Predictions of a model fitted to DFT for real and hypothetical materials

[ML-HSE06] Fr4Mg3F10 (Cmce, No. 64): high-frequency dielectric constant = 2.29
[ML-HSE06] Sr5PbSe6 (C2/m, No. 12): high-frequency dielectric constant = 5.42